Properties predicted by machine learning (not first-principles results):

Mn7NbZn28Se8S30 in R-3m by ML-r2SCAN+rVV10 -> electron effective mass in the ab plane 2.41 m_e
ScCo2Ga4 in Pnma by ML-DFT (r2SCAN) -> electrical resistivity times electron mean free path (ρ·λ) for transport along the best axis 11.8 ×10⁻¹⁶ Ω m²
CsBa7B8F39 in P-1 by ML-r2SCAN+U shifted to the HSE06 gap -> long-wavelength limit of the optical refractive index n∞ 1.447
CeFe3Ni4O12 in Im-3 by ML-r2SCAN+U -> bulk modulus −V(∂P/∂V) 205 GPa
LiTh2ZnS7 in Pnma, at 300 K by ML-DFT (r2SCAN) -> c-axis lattice thermal conductivity 1.39 W/(m K)
Ca6Zn3In5GaSn5 in Imm2 by ML-DFT (r2SCAN) -> elastic stiffness constant C66 30.4 GPa
ordered Si0.25Ge0.75Sb2Pt3 in Cmcm by ML-DFT (r2SCAN) -> reflectivity at 633 nm 63.7 %
Sn0.125Ge0.875/Ge0.5625Si0.4375, pseudomorphic on Si0.21875Ge0.78125(110) by ML-HSE06+SOC -> estimated energy gap of Ge0.875Sn0.125 0.246 eV
KYV2O7 in Cmcm by ML-DFT (r2SCAN) -> estimated derivative of the smallest direct gap with respect to ln V -0.37 eV
V2AuSi2 in P4/mbm by ML-DFT (r2SCAN) -> average interband ε₂ between 800 and 2500 nm 27.6
BaY13 in Fm-3c by ML-DFT (r2SCAN) -> luminous transmittance T_lum for a 10 nm thin film 33.0 %
Pt4ZnAl3 in P4/mmm by ML-DFT (r2SCAN) -> ε″ (interband, 1.5 eV) 9.9